Properties predicted by machine learning for possibly hypothetical materials.

Zn2TeSe (P-4m2), S on Se's site, in the growth that favours it most
functional: ML-r²SCAN+rVV10 with HSE06 band edges
remark: further charges may be stable
formation energy ΔE_f with the Fermi level at the center of the bandgap: 0.13 eV